README: all listed values are machine-learned estimates of what the stated method would give and should not be cited as calculations or measurements. Some random noise has been added.

The defect binding energy (pair and separate parts all uncharged, positive means bound) that ML-HSE06 assigns to N on the Ge sublattice adjacent to Mo substituting for Ge in germanium is 2.6 eV.
The entry for an extra Al atom between lattice sites and the N_Ge substitutional defect in adjacent positions in the SiGe, ordered as zinc blende (the real alloy is random) lattice records the ML-HSE06 neutral-pair binding energy (positive when the pair is more stable than its separate neutral parts) as 3.7 eV.
The table lists the ML-HSE06 binding energy for Al at an interstitial site paired with the Bi-on-Si substitution at nearest-neighbour distance in SiGe, ordered as zinc blende (the real alloy is random) (remark: all defects neutral) as 0.54 eV.
Going by ML-HSE06, the pair binding energy (energy of the isolated neutral defects minus that of the neutral pair) for an interstitial Al atom next to the Fe_Ge substitutional defect in SiGe (F-43m) should be about 2.8 eV.
